Crystal & Space group & Case & Theory & Remark & Result \\
\hline
non-crystalline In2O3-SnO2-ZrO2 (molar ratio 47.1:35.3:17.6) & - & - & ML-r²SCAN+rVV10 & a learned potential made the glass & mass density 6.61 g cm⁻³ \\
TcSi23O47F & #1 & - & ML-DFT-r2SCAN & - & elastic shear modulus 32.6 GPa \\
InAlAs2(001) contacted by PtSn & - & - & ML-DFT-r2SCAN & - & interfacial energy per unit area (γ_int) 0.79 J/m^2 \\
In7Cd24PtO32 & #35 & - & ML-r²SCAN+rVV10 & - & incompressibility 124 GPa \\
Sr2TiO4(001) with a Cd(0001) overlayer & - & - & ML-r²SCAN+rVV10 with HSE06 band edges & - & n-type Schottky barrier height 0.87 eV \\
film of Fd-3m MgCu2(110) on Ama2 Sr2SnS4(100), fit 2 & - & - & ML-r²SCAN+rVV10 & this method failed a lab check & W_sep 1.28 J/m^2 \\
Ra2Ba3Nb4O15 & P-3m1 & (0001) surface & ML-DFT-r2SCAN & - & IP 4.97 eV \\
RbLi6SbO6 & #166 & - & ML-DFT-r2SCAN & - & κL (avg., isotopically pure, 300 K, r2SCAN-BTE) 9.2 W m⁻¹ K⁻¹ \\
FeNbO4(100) & #28 & from the bulk band edges & ML-r²SCAN+U & - & IP 8.04 eV \\
Rb3PO4 & Pnma & (011) surface, from the bulk band edges & ML-DFT-HSE06 & - & IP 4.84 eV \\
amorphous Co73Nb27 & - & - & ML-DFT-r2SCAN & a learned potential made the glass & mass density 8.92 g cm⁻³ \\
a-SiO2/(Ge,Ce)Ox/a-HfO2 (Ge:Ce = 75:25 in the interlayer) & - & - & ML-DFT-r2SCAN & a learned potential made the glass; this method failed a lab check; the HfO2 is largely crystalline & shift in threshold voltage -0.296 V \\
Y5Pd4Si6 & #71 & - & ML-r²SCAN, quasi-harmonic to first order & - & r²SCAN orientation-averaged coefficient of linear thermal expansion at 300 K 10.4 ppm/°C \\
K7Li14Sb3O18 & #121 & Sb antisite on the Li site & ML-DFT-HSE06 & further charges may be stable & (0/-1) charge transition level above the VBM 3.98 eV \\
non-crystalline Te54Sb20Se19S7 & - & - & ML-DFT-HSE06 & a learned potential made the glass & estimated gap without tail states 1.24 eV \\
AsPPbBr6 & P-1 & - & ML-HSE06+D3 & - & formation energy from the elements -0.52 eV/atom \\